Surrogate-model predictions.

Task: estimate the ML-RPBE result for the (001) surface of Sc2Ga4Te9 (C2/m, no. 12).
Answer: energy of hydrogen adsorption with the revised Perdew–Burke–Ernzerhof (RPBE) functional 0.70 eV

Task: estimate the ML-DFT (r2SCAN) result for the (10-11) surface of Sn3Y5Ge (P63/mcm, no. 193).
Answer: E_ads(H) from r2SCAN -0.93 eV

Task: estimate the ML-RPBE result for the (10-10) surface of W2Ta3ScB6 (P3m1, no. 156).
Answer: energy of hydrogen adsorption with the revised Perdew–Burke–Ernzerhof (RPBE) functional -0.94 eV

Task: estimate the ML-DFT (r2SCAN) result for the (01-12) surface of NiMn2P3 (P-3m1, no. 164).
Answer: E_ads(H) from r2SCAN -0.29 eV

Q: What does ML-RPBE give for the (112) surface of Pd5CaTe (P4/mmm, no. 123)?
A: The energy of nitrogen adsorption with the revised Perdew–Burke–Ernzerhof (RPBE) functional is 0.87 eV.

Q: What does ML-RPBE give for the (0001) surface of InSb4S7 (P-3m1, no. 164)?
A: The energy of oxygen adsorption with the revised Perdew–Burke–Ernzerhof (RPBE) functional is 1.51 eV.

Q: What does an ML model of the study of adsorption in HSE06+D4 (starting from r²SCAN's structures) give for the (210) surface of Ag11La (I41/amd, no. 141)?
A: The adsorption energy ΔE_H calculated with HSE06+D4 is -0.41 eV.

Q: What does ML-RPBE give for the (10-14) surface of LaPtGa (P63/mmc)?
A: The energy of oxygen adsorption with the revised Perdew–Burke–Ernzerhof (RPBE) functional is -1.71 eV.

Task: estimate the ML model of the study of adsorption in HSE06 (starting from r²SCAN's structures) result for the (10-11) surface of InIr (P63/mmc, no. 194).
Answer: hybrid-DFT (HSE06) adsorption energy for *S -1.24 eV

Task: estimate the ML-DFT (r2SCAN) result for the (10-12) surface of RhRbTe2 (P63/mmc, no. 194).
Answer: E_ads(O) from r2SCAN 0.96 eV

Q: What does ML-RPBE give for the (110) surface of ordered In0.5Al0.5Sb (P-4m2, no. 115)?
A: The OH adsorption energy using the revised PBE functional of Hammer, Hansen and Nørskov is -0.39 eV.

Q: What does ML-RPBE give for the (10-11) surface of AuPt3Cu2 (P-62m, no. 189)?
A: The energy of carbon adsorption with the revised Perdew–Burke–Ernzerhof (RPBE) functional is 2.34 eV.

Q: What does ML-RPBE give for the (010) surface of ThSi (Cmcm, no. 63)?
A: The OH adsorption energy using the revised PBE functional of Hammer, Hansen and Nørskov is -1.62 eV.

Task: estimate the ML-RPBE result for the (10-10) surface of Mg2SrSb2 (P-3m1, no. 164).
Answer: energy of hydrogen adsorption with the revised Perdew–Burke–Ernzerhof (RPBE) functional 0.71 eV

Task: estimate the ML model of the study of adsorption in HSE06+D4 (starting from r²SCAN's structures) result for the (0001) surface of Al9PtBa (P63/mmc, no. 194).
Answer: E_ads of H2O (HSE06+D4) -0.70 eV

Task: estimate the ML model of the study of adsorption in HSE06+D4 (starting from r²SCAN's structures) result for the (114) surface of Zn4CuSn3 (I4/mmm, no. 139).
Answer: adsorption energy ΔE_H calculated with HSE06+D4 0.08 eV